Calculated results with some random noise added

Crystal; Symmetry; System; Method; Remark; Result
monoclinic ZrO2; P21/c; Hf on Zr's site next to interstitial F; approximate hybrid DFT (HSE06); "Hf_Zr–F_i can rearrange into a lower defect; F_i can rearrange into a lower defect"; binding energy of the complex for (Hf_Zr-F_i)^{-1} formed from Hf_Zr^{0} + F_i^{-1} (positive if bound) -0.26 eV
alpha-Al2O3; No. 167; La_Al–Y_Al; approximate hybrid DFT (HSE06); -; binding energy of the complex for (La_Al-Y_Al)^{+2} formed from La_Al^{+1} + Y_Al^{+1} (positive if bound) 0.24 eV
diamond-cubic Ge; Fd-3m; vacancy of Ge next to interstitial Li; approximate hybrid DFT (HSE06); the atom fills the vacancy; binding energy of the complex for (v_Ge-Li_i)^{-2} formed from v_Ge^{-3} + Li_i^{+1} (positive if bound) 1.25 eV
hexagonal GaN; -; As_N–In_Ga; approximate hybrid DFT (HSE06); -; binding energy of the complex for neutral defects (positive if bound) -0.1 eV